Approximate values: calculated results with some random noise added.

Q: What is the approximate HSE06 hybrid DFT migration energy along [0 1 0] for Alᵢ diffusion in orthorhombic YF₃ (Pnma, 1+ charge state)? A: 0.31 eV.
Approximate r2SCAN+rVV10 W_sep for P4₂/mnm MoO₂(100)/Imma SiB₃(010) (remark: this method failed a lab check: work of separation): 2.6 J m⁻².
Using approximate r2SCAN meta-GGA, we find that the solute segregation energy at the strongest trapping site for Cl solute in Au at 400 K is -0.58 eV.
For the VBO (Cu₂ZnSnS₄ − Si₃Ge) of an I4̄ Cu₂ZnSnS₄(100)/P4̄m2 Si₃Ge(110) [diamond structure (100)] stack, approximate r2SCAN+rVV10 with HSE06 band edges yields -0.20 eV.
Applied to an O vacancy defect adjacent to a N-on-O substitution (Vac(O)–N(O)) in InGaZnO₄ (P2/m, an ordered alloy), approximate r2SCAN meta-GGA gives the (+1/+2) thermodynamic transition level above the valence band edge as about 0.44 eV.
